{"formula": "film of Sc2Pt on Si(100), with segregated Ga", "xc": "ML-r²SCAN", "interfacial energy γ [J m⁻²]": 0.13}
{"formula": "C49-TiSi2 on AlGaSb2(001)", "xc": "ML-r²SCAN", "interfacial energy γ [J m⁻²]": 1.07}
{"formula": "film of Tl on CdSe(10-10)", "xc": "ML-r²SCAN", "interfacial energy γ [J m⁻²]": 0.11}
{"formula": "film of Fe3Ge on 6H-SiC(0001)", "xc": "ML-r²SCAN", "interfacial energy γ [J m⁻²]": 2.90}
{"formula": "film of ErSi on β-Ga2O3(001)", "xc": "ML-r²SCAN", "interfacial energy γ [J m⁻²]": -3.49}
{"formula": "film of Au3Cu on Si(100), with segregated Pt", "xc": "ML-r²SCAN", "interfacial energy γ [J m⁻²]": 0.16}
{"formula": "film of CoSi2 on ZnSe(110)", "xc": "ML-r²SCAN", "interfacial energy γ [J m⁻²]": 1.72}
{"formula": "film of Ti3AlC2 on Si(111), with segregated Sn", "xc": "ML-r²SCAN", "interfacial energy γ [J m⁻²]": -0.61}
{"formula": "Sb on c-BN(110)", "xc": "ML-r²SCAN", "interfacial energy γ [J m⁻²]": 3.42}
{"formula": "film of YB12 on InGaAs2(001)", "xc": "ML-r²SCAN", "interfacial energy γ [J m⁻²]": 1.56}
{"formula": "film of ScGa on AlAs(001)", "xc": "ML-r²SCAN", "interfacial energy γ [J m⁻²]": -0.30}
{"formula": "film of Nb3In on GaN(10-10)", "xc": "ML-r²SCAN", "interfacial energy γ [J m⁻²]": 1.00}
{"formula": "ScRu on InGaP2(110)", "xc": "ML-r²SCAN", "interfacial energy γ [J m⁻²]": -0.88}
{"formula": "IrSi on AlAs(001)", "xc": "ML-r²SCAN", "interfacial energy γ [J m⁻²]": 1.36}
{"formula": "film of TiCr2 on ZnO(0001)", "xc": "ML-r²SCAN", "interfacial energy γ [J m⁻²]": -2.73}
{"formula": "film of Ta3B4 on Ge(110)", "xc": "ML-r²SCAN", "interfacial energy γ [J m⁻²]": 1.61}
{"formula": "Mo2B on β-Ga2O3(100)", "xc": "ML-r²SCAN", "interfacial energy γ [J m⁻²]": 2.10}
{"formula": "film of YPd3 on AlSb(001)", "xc": "ML-r²SCAN", "interfacial energy γ [J m⁻²]": 0.03}
{"formula": "film of Bi on GaN(0001)", "xc": "ML-r²SCAN", "interfacial energy γ [J m⁻²]": 1.40}
{"formula": "film of Hf3Si2 on InGaAs2(110)", "xc": "ML-r²SCAN", "interfacial energy γ [J m⁻²]": 0.65}
{"formula": "film of CaAl2 on InAlP2(001)", "xc": "ML-r²SCAN", "interfacial energy γ [J m⁻²]": -0.25}
{"formula": "Ti2AlC on 3C-SiC(110)", "xc": "ML-r²SCAN", "interfacial energy γ [J m⁻²]": 0.49}
{"formula": "film of CoSn2 on InAlP2(110)", "xc": "ML-r²SCAN", "interfacial energy γ [J m⁻²]": 0.72}
{"formula": "film of ScB2 on diamond(100)", "xc": "ML-r²SCAN", "interfacial energy γ [J m⁻²]": 3.65}
{"formula": "film of Pd2Si on c-BN(001)", "xc": "ML-r²SCAN", "interfacial energy γ [J m⁻²]": 4.70}
{"formula": "Mo3Ge on AlP(110)", "xc": "ML-r²SCAN", "interfacial energy γ [J m⁻²]": 1.49}
{"formula": "film of LaS on CdSe(10-10)", "xc": "ML-r²SCAN", "interfacial energy γ [J m⁻²]": -0.52}
{"formula": "Hf5Ga3 on c-BN(110)", "xc": "ML-r²SCAN", "interfacial energy γ [J m⁻²]": 2.75}
{"formula": "film of Na on GaN(10-10)", "xc": "ML-r²SCAN", "interfacial energy γ [J m⁻²]": 1.20}
{"formula": "film of ZrRuSi on 4H-SiC(0001)", "xc": "ML-r²SCAN", "interfacial energy γ [J m⁻²]": 1.77}
{"formula": "film of NbGe2 on Ga2AsP(110)", "xc": "ML-r²SCAN", "interfacial energy γ [J m⁻²]": 1.09}
{"formula": "film of Zr3Cu4Si2 on Ge(111)", "xc": "ML-r²SCAN", "interfacial energy γ [J m⁻²]": 0.28}